# Values estimated by a neural network for known or invented materials (not calculations)

[ML-r2SCAN+rVV10 and r2SCAN] Ba5Cd2Sn2As4P2 (space group #164): IR intensity summed over all modes = 5501 km/mol
[ML-r²SCAN] Nd2GaSb3O10 (space group #51): IR intensity summed over all modes = 13782 km/mol
[ML-r²SCAN] Hg6Ge3S8O4 (space group #62): IR intensity summed over all modes = 7474 km/mol
[ML-r²SCAN] zinc-blende LiCl: IR intensity summed over all modes = 519 km/mol
[ML-r²SCAN] Ca6ZrO8 (space group Fm-3m): IR intensity summed over all modes = 11069 km/mol
[ML-r2SCAN+rVV10 and r2SCAN] Zn2Ge2Se6 (space group R-3): IR intensity summed over all modes = 1185 km/mol
[ML-r2SCAN+rVV10 and r2SCAN] C9H6O2 (space group P-1): IR intensity summed over all modes = 4466 km/mol
[ML-r2SCAN+rVV10 and r2SCAN] TlNbF10 (space group P-1): IR intensity summed over all modes = 3203 km/mol
[ML-r²SCAN] SnGeSi2 (space group #122): IR intensity summed over all modes = 46 km/mol
[ML-r²SCAN] Cu3TaTeSe2Po (space group #7): IR intensity summed over all modes = 202 km/mol
[ML-r2SCAN+U and HSE06] La4MgZn6Ge12O36 (space group #11): IR intensity summed over all modes = 25672 km/mol
[ML-r2SCAN+rVV10 and r2SCAN] BaSrTe2 (space group R-3m): IR intensity summed over all modes = 619 km/mol